These calculated values have been blurred a little, so none is exact.

Here the electron barrier from the lower sheet into the upper for the TiNBr/Bi$_2$Te$_2$Se vdW heterojunction (remark: unreliable, as it has next to no gap) is given by approximate r2SCAN+rVV10 with HSE06 band edges as -0.20 eV.
For Fm-3m YB12(100) on I4/mmm Sr2ZnN2(001) (remark: this method failed a lab check: a barrier's change between two metals on one substrate), approximate r2SCAN+rVV10 with HSE06 band edges gives the electron barrier as 0.82 eV.
Result for Ga in place of Al or In at the interface of In0.5Al0.5As on InP(001) (1.43×10¹⁴ per cm²), approximate HSE level, segregation energy (from the interior of In0.5Al0.5As): 0.0 eV.
This section concerns the strontium–lithium complex (Sr$_{\mathrm{Hf}}$–Li$_{\mathrm{i}}$) in m-hafnium dioxide (remark: at or just beyond a band edge in HSE06), whose transition level above valence band (-1/-2) in approximate HSE is about 5.11 eV.
Approximate PBE0 | nitrogen incorporated on the oxygen sublattice (NO) in hafnium zirconate (HfZrO$_4$) (Pc, ordered arrangement of the alloy atoms) (remark: the host may rearrange around N_O(+5); N_O(+5) may not be converged) | metastable transition level above valence band (+6/+5) | about 0.8 eV
Question: For substitutional Ga on Ge or Si sites at the Ge/Si(001) interface (2D concentration of 1.69×10¹⁴ atoms per cm²), what is the partition energy (inside Ge less inside Si) in approximate HSE? Answer: -0.73 eV.
For orthorhombic FeAl$_6$ (100) grown on tetragonal AgInS$_2$ (101) (remark: this method failed a lab check: work of separation), the approximate r2SCAN+rVV10 work of separation is about 1.17 J/m².
